orthorhombic Ba13Rh2 intermetallic in Pbam | ML-r2SCAN+rVV10 | predicted band-gap energy 0.00 eV